# Predictions of a model fitted to DFT for real and hypothetical materials

crystal & space group & method & remark & result \\
\hline
Be7AlAsTe7 & I4/mmm & ML-r2SCAN meta-GGA & - & bulk modulus 59 GPa \\
MgSiN2(010) covered by Ag(111) & - & ML-r²SCAN+rVV10 with HSE06 band edges & - & n-type SBH 2.99 eV \\
72.6WO3–27.4Al2O3 glass (mol%) & - & ML-r²SCAN+rVV10 & a learned potential made the glass & tensile modulus 51.2 GPa \\
Mg3Al2S6 & C2 & ML-r2SCAN meta-GGA & - & formation energy -1.45 eV per atom \\